- triclinic ZnGa<sub>2</sub>TeS<sub>3</sub> [P1]: ML-r2SCAN+rVV10 hole effective mass m<sub>h</sub>* 0.73 m₀
- In<sub>0.1875</sub>Al<sub>0.8125</sub>As<sub>0.75</sub>P<sub>0.25</sub>–InGaP (37.5% In) heterointerface, (001) orientation, at the in-plane lattice constant of InP: ML-HSE06 with spin–orbit coupling (remark: this method failed a lab check) ΔE<sub>c</sub> (In<sub>0.375</sub>Ga<sub>0.625</sub>P relative to In<sub>0.1875</sub>Al<sub>0.8125</sub>As<sub>0.75</sub>P<sub>0.25</sub>) -0.13 eV
- tetragonal MgBeSn<sub>2</sub>As<sub>4</sub> [I-4], magnesium-site lithium (Li<sub>Mg</sub>), in the growth that favours it most: ML-r2SCAN+rVV10 with HSE06 band edges (remark: further charges may be stable) midgap formation energy 0.37 eV
- a-Si<sub>0.78</sub>Ba<sub>0.18</sub>Ge<sub>0.04</sub>O<sub>1.42</sub>N<sub>0.27</sub>: ML-r2SCAN (remark: a learned potential made the glass) static dielectric constant ε<sub>0</sub> 7.05
- triclinic TlCuCd<sub>12</sub>S<sub>14</sub> [P1], (314) surface: ML-r2SCAN γ<sub>surf</sub> 0.45 J/m²
- Ca<sub>0.5</sub>Pb<sub>0.5</sub>SnO<sub>3</sub>–K<sub>0.5</sub>Na<sub>0.5</sub>SbO<sub>3</sub> heterointerface, (001) orientation, at the in-plane lattice constant of La<sub>0.5</sub>Bi<sub>0.5</sub>ScO<sub>3</sub>: an ML model of a dielectric-dependent hybrid with spin–orbit coupling (remark: this method failed a lab check) ΔE<sub>v</sub> (Ca<sub>0.5</sub>Pb<sub>0.5</sub>SnO<sub>3</sub> relative to K<sub>0.5</sub>Na<sub>0.5</sub>SbO<sub>3</sub>) 1.12 eV
- cubic YSe(100) on cubic LaSb(100): ML-r2SCAN+rVV10 (remark: this method failed a lab check) work of interfacial separation 0.91 J/m²
- a-W<sub>43</sub>B<sub>41</sub>Co<sub>16</sub>: ML-r2SCAN (remark: a learned potential made the glass) formation energy per atom (E<sub>form</sub>) 0.01 eV/atom
- a-HfO<sub>2</sub>-La<sub>2</sub>O<sub>3</sub>-Al<sub>2</sub>O<sub>3</sub> (molar ratio 67.5:19.2:13.2): ML-r2SCAN+rVV10 (remark: a learned potential made the glass) E 118 GPa
- a-SnO<sub>2</sub>-SiO<sub>2</sub>-Ga<sub>2</sub>O<sub>3</sub> (molar ratio 79.4:14.8:5.8): ML-r2SCAN+rVV10 (remark: a learned potential made the glass) E 115 GPa
- Mg3BeS4 [I-42m], S migration by the interstitial mechanism, path: the easiest: ML-HSE06 on a learned potential's paths migration energy barrier 0.52 eV
- orthorhombic CsCuMgS<sub>2</sub> [Cmme]: ML-r2SCAN E<sub>f</sub> -1.22 eV/atom
- trigonal Tl<sub>3</sub>AgZr<sub>2</sub>Cl<sub>9</sub> [P-3m1]: ML-r2SCAN+U+rVV10 E<sub>f</sub> -1.55 eV/atom
- monoclinic HoY<sub>3</sub>Ti<sub>4</sub>O<sub>14</sub> [C2/c]: ML-r2SCAN+U and HSE06 static ε<sub>r</sub> 89
- interface between Cu<sub>3</sub>Ir and a-Al<sub>2</sub>O<sub>3</sub>: ML-r2SCAN (remark: a learned potential made the glass; this method failed a lab check) metal gate effective work function 4.25 eV
- tetragonal CaZn<sub>2</sub>BaF<sub>8</sub> [I-42m]: ML-r2SCAN+U conduction-band effective mass 0.55 m₀